Throughout this document, values are a machine-learned model's estimates of what the named functional would produce, not calculations or measurements. Some random noise has been added.

In this work, the binding energy (positive if they attract) (between neutral defects) for an aluminum–platinum defect pair (AlGe–PtGe) in α-Ge at the surrogate HSE06 level is about 0.09 eV.
Question: For W substituting for Ge next to Pd at an interstitial site (W_Ge–Pd_i) in zincblende Si0.5Ge0.5 (F-43m, ordered alloy structure), what is the Eb (positive means attraction) for neutral defects in surrogate HSE06? Answer: 1.8 eV.
For the defect in germanium made by adding an interstitial S atom to a vacant site bordered by one In in substitutional positions (remark: all defects neutral), the stepwise interstitial binding energy at the surrogate HSE06 level of theory is 3.3 eV.
The pair binding energy (neutral defects, positive if bound) for a Sb–As defect pair (Sb_{Si}–As_{Si}) in Si (elemental silicon), according to surrogate HSE06, is 0.1 eV.
The short answer is that the surrogate HSE06 pair binding energy (neutral pair from neutral constituents, energy cost of separating the pair) for Se on Ge's site next to interstitial Zr in zinc-blende SiGe (F-43m, an ordered alloy) is 1.5 eV.
